Compound, Symmetry, Case, Method, Remark, Result
Cs2CdSe2, Ibam, -, ML-HSE, -, estimated electronic band gap 2.91 eV
YNi5 on top of silicon (100), -, -, ML-r²SCAN, -, interfacial energy -0.97 J/m²
Cu3HfO5, C2/m, (100) slab, ML-r²SCAN, -, surface energy 0.79 J/m²
Ba6NiAg2, P21/c, (10-1) surface, ML-r2SCAN+rVV10, -, vacuum work function 2.39 eV
amorphous S33As13Se54, -, -, an ML model of a learned potential, -, density ρ 3.46 g/cm³
Na4PdP2S8, P-1, -, ML-HSE, -, estimated electronic band gap 2.82 eV
WSSe monolayer (S side down) supported on silver (111), -, -, ML-r2SCAN+rVV10, -, energy per unit area to separate the interface into unrelaxed slabs 0.65 J/m²
KNdS2, R-3m, zirconium replacing neodymium, ML-r2SCAN+rVV10 with HSE06 band edges, further charges may be stable; 4f levels left out, charge-state transition level (+/0) referenced to the VBM 2.62 eV
Ca0.5Pb0.5TiO3/LaAlO3 on La0.5Y0.5ScO3(001), -, -, an ML model of a dielectric-dependent hybrid + spin-orbit coupling, this method failed a lab check, valence band offset Ev(first layer) − Ev(second layer) 1.15 eV
CrRu7, P-6m2, -, ML-r²SCAN, -, direction-averaged coefficient of linear thermal expansion (CLTE) at 300 K 6.8 10⁻⁶/K
SrZr2Cd7Fe4, C2/m, -, ML-r²SCAN, -, estimated electronic band gap 0.00 eV
Zn3Te2Se8, P-4n2, -, ML-r2SCAN+rVV10, -, bulk modulus K 28.2 GPa